# Neural-network predictions for possibly hypothetical materials (not simulated directly)

CaAl4O7 (111) surface (#15) by ML-r2SCAN+rVV10 => IP 6.2 eV
Al4Mo2O9 (01-12) surface (#165) by ML-r2SCAN meta-GGA => IP 4.7 eV
Ca3WO6 (Fm-3m), (311) surface by ML-r2SCAN meta-GGA => IP 4.6 eV
LaOCl (001) surface (#130) by ML-r2SCAN+rVV10 => IP 7.5 eV
RbI (210) surface (#221) by ML-r2SCAN+rVV10 => IP 5.4 eV
CaCd2F6 (201) surface (#62) by ML-r2SCAN meta-GGA => IP 8.0 eV
CaTiMo2O8 (0001) surface (#149) by ML-r2SCAN meta-GGA => IP 3.6 eV
LuAl3C3 (111) surface (#61) by ML-r2SCAN meta-GGA => IP 3.8 eV
TiO2 (P212121), (110) surface by ML-r2SCAN meta-GGA => IP 7.8 eV
Ba2Si2Te (112) surface (#122) by ML-r2SCAN meta-GGA => IP 3.4 eV
Na4B2O5 (C2/c), (111) surface by ML-r2SCAN meta-GGA => IP 4.2 eV
Ba2SmS3F (001) surface (#129) by ML-r2SCAN meta-GGA (remark: 4f levels left out) => IP 4.8 eV
Bi2O2(C2O4) (#121), (103)-oriented surface by ML-r2SCAN meta-GGA => IP 6.0 eV
YPaO4 (112) surface (#141) by ML-r2SCAN meta-GGA => IP 6.6 eV
MgBr2 (P42/mnm), (101) surface by ML-r2SCAN meta-GGA => IP 7.4 eV
K2AgSbS3 (210) surface (#198) by ML-r2SCAN+rVV10 => IP 4.3 eV
K5Hf2F13 (100) surface (#12) by ML-r2SCAN meta-GGA => IP 7.2 eV
Na2ThTi2O7 (100) surface (#63) by ML-r2SCAN meta-GGA => IP 4.9 eV
RaThInP3 (041) surface (#63) by ML-r2SCAN meta-GGA => IP 4.1 eV
SnS (010) surface (#36) by ML-r2SCAN meta-GGA => IP 4.8 eV
MnCO4 (011) surface (#63) by ML-r2SCAN meta-GGA => IP 7.6 eV
BeSi2P2 (013) surface (#10) by ML-r2SCAN meta-GGA => IP 5.2 eV
RbB4CN3 (010) surface (#56) by ML-r2SCAN meta-GGA => IP 1.3 eV
Ba3PdO2 (110) surface (#139) by ML-r2SCAN meta-GGA => IP 2.7 eV